Surrogate-model predictions

Ag3Sn(021) with a Sm(0001) overlayer
functional: estimated r2SCAN+rVV10
work per unit area to separate the interface into two free surfaces: 2.31 J/m2